Estimates from a network trained on simulations.

monolayer InSe on ZrTe2 by ML-r2SCAN+rVV10 => unrelaxed interfacial cleavage energy 0.3 J m-2
TiN(110)/1L WS₂ contact by ML-r2SCAN+rVV10 => unrelaxed interfacial cleavage energy 1.1 J m-2
CoSi₂(111)/1L SnSe contact by ML-r2SCAN+rVV10 => unrelaxed interfacial cleavage energy 0.9 J m-2
Zn(101̄0)/1L MoTe₂ contact by ML-r2SCAN+rVV10 => unrelaxed interfacial cleavage energy 0.4 J m-2
Ta(110)/1L WSi₂N₄ contact by ML-r2SCAN+rVV10 => unrelaxed interfacial cleavage energy 0.3 J m-2
monolayer Bi2Te3 on Rh(100) by ML-r2SCAN+rVV10 => unrelaxed interfacial cleavage energy 3.1 J m-2
Re(101̄0)/1L antimonene contact by ML-r2SCAN+rVV10 => unrelaxed interfacial cleavage energy 3.2 J m-2
Tl(0001)/1L InSe contact by ML-r2SCAN+rVV10 => unrelaxed interfacial cleavage energy 0.4 J m-2
Ru(101̄1)/1L antimonene contact by ML-r2SCAN+rVV10 => unrelaxed interfacial cleavage energy 2.8 J m-2
monolayer MoSi2N4 on Ag(110) by ML-r2SCAN+rVV10 => unrelaxed interfacial cleavage energy 0.4 J m-2
Cr(110)/1L SnS contact by ML-r2SCAN+rVV10 => unrelaxed interfacial cleavage energy 4.2 J m-2
monolayer GaS on VN(100) by ML-r2SCAN+rVV10 => unrelaxed interfacial cleavage energy 0.5 J m-2